Machine-learning estimates, not calculations

Within ML-r2SCAN+rVV10, a P6_3/mmc AlTi4N3(0001)/R-3m gallium germanium telluride (0001) junction (remark: this method failed a lab check: work of separation) is found to have an interfacial work of separation of 1.53 J m-2.

Within ML-r2SCAN+rVV10, Fm-3m Cu(110) on C2/m TiO(201) is found to have an interfacial work of separation of 2.39 J m-2.

a P6_222 niobium disilicide (10-10)/Pm-3m HoTl(111) junction was studied in ML-r2SCAN+rVV10, where its interfacial work of separation equals 2.72 J m-2.

Within ML-r2SCAN+rVV10, the indium(101)–Y-ended aluminium diboride-type yttrium diboride (11−21) interface (remark: this method has passed no lab check, and failed one on pairs that react) is found to have an interfacial work of separation of 1.82 J m-2.